Learned estimates of DFT results for materials that may not exist (not simulated directly).

Within ML-r²SCAN+rVV10 with HSE06 band edges, Im-3m Nb(110) on Pnna GeAsSe(001) (remark: this method failed a lab check) is found to have an n-type Schottky barrier of 1.3 eV.
cubic Ta (110)/cubic BP (100) was studied in ML-r²SCAN+rVV10 with HSE06 band edges (remark: this method failed a lab check), where its n-type Schottky barrier equals 0.9 eV.
P63/mmc MnAs(10-10) on P63/mmc BN(0001) was studied in ML-r²SCAN+rVV10 with HSE06 band edges (remark: this method failed a lab check), where its n-type Schottky barrier equals 3.5 eV.
Within ML-r²SCAN+rVV10 with HSE06 band edges, I4/mcm TiSb2(101) on F-43m BeTe(110) (remark: this method failed a lab check) is found to have an n-type Schottky barrier of 1.4 eV.
Within ML-r²SCAN+rVV10 with HSE06 band edges, Fm-3m ScSb(100) on R-3m SrCN2(01-12) (remark: this method failed a lab check) is found to have an n-type Schottky barrier of 1.7 eV.
cubic Ta (100)/hexagonal AlN (0001)B, lattice match 3 was studied in ML-r²SCAN+rVV10 with HSE06 band edges (remark: this method failed a lab check), where its n-type Schottky barrier equals 1.7 eV.
Within ML-r²SCAN+rVV10 with HSE06 band edges, hexagonal Mg (0001)/cubic In2O3 (110) (remark: this method failed a lab check) is found to have an n-type Schottky barrier of -0.5 eV.
Within ML-r²SCAN+rVV10 with HSE06 band edges, cubic Ta (100)/rhombohedral CuCrO2 (11-20) (remark: this method failed a lab check) is found to have an n-type Schottky barrier of 1.4 eV.
cubic HfC (100)/rhombohedral ZnPtF6 (11-20), lattice match 2 was studied in ML-r²SCAN+rVV10 with HSE06 band edges (remark: this method failed a lab check), where its n-type Schottky barrier equals 0.8 eV.
Pm-3m TmMg(110) on Pna21 CdP2(100) was studied in ML-r²SCAN+rVV10 with HSE06 band edges (remark: this method failed a lab check; 4f levels left out), where its n-type Schottky barrier equals 0.7 eV.
Within ML-r²SCAN+rVV10 with HSE06 band edges, cubic HfN (100)/orthorhombic Ba5Sb4 (100) (remark: this method failed a lab check) is found to have an n-type Schottky barrier of 0.3 eV.
Pnma ZrGe(010) on P-4m2 InGaAs2(100) [zincblende (110)] was studied in ML-r²SCAN+rVV10 with HSE06 band edges (remark: this method failed a lab check), where its n-type Schottky barrier equals 0.0 eV.
Im-3m Na(110) on I-42d AgGaS2(101) was studied in ML-r²SCAN+rVV10 with HSE06 band edges (remark: this method failed a lab check), where its n-type Schottky barrier equals 0.4 eV.
P6222 TaGe2(0001) on P63/mmc BN(0001) was studied in ML-r²SCAN+rVV10 with HSE06 band edges (remark: this method failed a lab check), where its n-type Schottky barrier equals 2.7 eV.
Within ML-r²SCAN+rVV10 with HSE06 band edges, hexagonal Ti5Si3 (10-10)/orthorhombic Ba5Sb4 (201), lattice match 2 (remark: this method failed a lab check) is found to have an n-type Schottky barrier of 0.2 eV.
Within ML-r²SCAN+rVV10 with HSE06 band edges, Cmcm YSi(010) on Fm-3m GeTe(110) (remark: this method failed a lab check) is found to have an n-type Schottky barrier of 0.3 eV.